Predictions of a model fitted to DFT:

With ML-DFT-PBEsol, we obtain for ZrPdMn in P-43m a bulk modulus of 164 GPa.

Calculations on AlGeAs2 in P-3m1 with ML-r²SCAN+rVV10 yield a bulk modulus of 45.2 GPa.

With ML-DFT-PBEsol, we obtain for Ce4Sr7RaGe4O24 in P21/m a bulk modulus of 121 GPa.

With ML-DFT-PBEsol, we obtain for Ga2Ni2Mn in P-3m1 a bulk modulus of 147 GPa.

Calculations on Pt5BaSi12 in C2/m with ML-DFT (r2SCAN) yield a bulk modulus of 139 GPa.

Calculations on barium divanadate in C2/m with ML-DFT (r2SCAN) yield a bulk modulus of 53 GPa.

Calculations on HoDy3K3P12HO37 in P-1 with ML-DFT (r2SCAN) yield a bulk modulus of 48.7 GPa.

Calculations on In5AgTe8 in F-43m with ML-r²SCAN+rVV10 yield a bulk modulus of 46.6 GPa.

With ML-r²SCAN+rVV10, we obtain for Y3Ni2 in I4/mmm a bulk modulus of 68 GPa.

Calculations on La4AgGa5 in P4/mmm with ML-DFT (r2SCAN) yield a bulk modulus of 59 GPa.

Calculations on AlIr2Sr2 in Immm with ML-DFT-PBEsol yield a bulk modulus of 83 GPa.

Calculations on Au3TiLa2Ge4 in P-1 with ML-DFT (r2SCAN) yield a bulk modulus of 99 GPa.